Estimates for ideal, clean interfaces

surrogate r²SCAN+rVV10 predicts that the Re(0001)/B₁₃C₂(0001) interface has an ideal work of separation of 5.76 J/m². surrogate r²SCAN+rVV10 gives the TaRu(110)/ZnGeP₂(100) interface (remark: this method failed a lab check: work of separation) an ideal work of separation of 2.85 J/m². surrogate r²SCAN+rVV10 predicts that P2/c ZnWO4(010) on P3221 SiO2(10-11) has an ideal work of separation of 1.64 J/m². surrogate r²SCAN+rVV10 predicts that the Ti₂AlC(0001)/NdGaO₃(110) interface (remark: this method failed a lab check: work of separation) has an ideal work of separation of 3.32 J/m². surrogate r²SCAN+rVV10 gives the ZrTe₃(001)/Ti₈Se₃(001) interface an ideal work of separation of 1.73 J/m². surrogate r²SCAN+rVV10 gives Cmcm FeAl6(100) on Pm-3m SrMg(100) an ideal work of separation of 1.8 J/m². surrogate r²SCAN+rVV10 gives P63/mmc Cr2AlC(0001) on R-3c CaCO3(10-11) (remark: this method failed a lab check: work of separation) an ideal work of separation of 0.83 J/m². surrogate r²SCAN+rVV10 gives Im-3m W(110) on I41md NbP(101) an ideal work of separation of 4.48 J/m². surrogate r²SCAN+rVV10 predicts that a Re(0001) coating on Sr-ended SrHfO₃(101) (remark: this method failed a lab check: a work of adhesion's change between two substrates) has an ideal work of separation of 1 J/m². surrogate r²SCAN+rVV10 predicts that I4/mmm TaNi2(110) on Cmmm Ta5B6(111) has an ideal work of separation of 4.79 J/m². surrogate r²SCAN+rVV10 predicts that the CuAu(110)/LuVO₄(100) interface (remark: this method failed a lab check: work of separation) has an ideal work of separation of 0.81 J/m². surrogate r²SCAN+rVV10 predicts that the Ni₃P(110)/HoAs(100) interface has an ideal work of separation of 1.83 J/m². surrogate r²SCAN+rVV10 gives a La(001) coating on polar orthorhombic hafnia-type HfO₂(210) (remark: this method failed a lab check: a work of adhesion's change between two substrates) an ideal work of separation of 1.74 J/m². surrogate r²SCAN+rVV10 predicts that Pa-3 MgTe2(110) on Fm-3m Rb2O(110) has an ideal work of separation of 1.32 J/m². surrogate r²SCAN+rVV10 gives the CuS₂(100)/ZrOS(100) interface (remark: this method failed a lab check: work of separation) an ideal work of separation of 1.11 J/m². surrogate r²SCAN+rVV10 gives Pm-3m FeNi3(111) on Fddd TiSi2(010) an ideal work of separation of 3.81 J/m².